Surrogate-model predictions

Calculations on interstitial phosphorus (P_{i}) diffusion in 3C-SiC (F-43m, #216) (q=+1) with ML-DFT (r2SCAN) yield a migration barrier of 1.87 eV.
Calculations on interstitial oxygen (O_{i}) diffusion in zincblende AlAs (F-43m, #216) (q=0) with surrogate hybrid DFT (HSE06) yield a migration barrier of 2.27 eV.
Calculations on interstitial indium (In_{i}) diffusion in tetragonal ZrO2 (P42/nmc, #137) (q=+1) with surrogate hybrid DFT (HSE06) yield a migration barrier of 1.55 eV.
Calculations on vacancy-assisted diffusion of substitutional iodine on oxygen sites in bixbyite Sc2O3 (Ia-3, #206) (q=+1) with surrogate DFT (r2SCAN) yield a migration barrier of 3.13 eV.
Calculations on vacancy-assisted diffusion of substitutional iron on gallium sites in zincblende GaAs (F-43m, #216) (q=-3) with ML-estimated DFT (r2SCAN) yield a migration barrier of 1.93 eV.
With surrogate DFT (r2SCAN), we obtain for vacancy-assisted diffusion of substitutional rhenium on aluminum sites in wurtzite AlN (P63mc, #186) (q=+1) a migration barrier of 3.22 eV.
With estimated DFT (r2SCAN), we obtain for interstitial cobalt (Co_{i}) diffusion in ordered zincblende SiGe (F-43m, #216) (q=+1) a migration barrier of 0.6 eV.
Calculations on I migration by the interstitial mechanism in MgO (Fm-3m) (rock-salt, charge -1) with ML-estimated DFT (r2SCAN) yield a migration barrier of 1.62 eV.
Calculations on interstitial palladium (Pd_{i}) diffusion in monoclinic HfO2 (P21/c, #14) (q=+2) with ML-estimated DFT (r2SCAN) yield a migration barrier of 3.73 eV.
Calculations on interstitial bismuth (Bi_{i}) diffusion in α-quartz SiO2 (P3221, #154) (q=+3) with estimated hybrid DFT (HSE06) yield a migration barrier of 0.7 eV.
With ML-estimated DFT (r2SCAN), we obtain for Mo migration by the interstitial mechanism in GaSb (F-43m) (zinc-blende, charge 0) a migration barrier of 1 eV.
With ML-estimated hybrid DFT (HSE06), we obtain for interstitial gallium (Ga_{i}) diffusion in garnet Al5Y3O12 (Ia-3d, #230) (q=+1) a migration barrier of 0.65 eV.
Calculations on interstitial silicon (Si_{i}) diffusion in rhombohedral TaLiO3 (R3c, #161) (q=0) with ML-predicted DFT (r2SCAN) yield a migration barrier of 0.96 eV.
Calculations on interstitial hafnium (Hf_{i}) diffusion in θ-Al2O3 (C2/m, #12) (q=+1) with ML-predicted hybrid DFT (HSE06) yield a migration barrier of 1.46 eV.
With ML-predicted hybrid DFT (HSE06), we obtain for interstitial lithium (Li_{i}) diffusion in bulk 2H-WS2 (P63/mmc, #194) (q=+1) a migration barrier of 0.53 eV.
With ML-estimated hybrid DFT (HSE06), we obtain for interstitial platinum (Pt_{i}) diffusion in zincblende ZnS (F-43m, #216) (q=0) a migration barrier of 0.88 eV.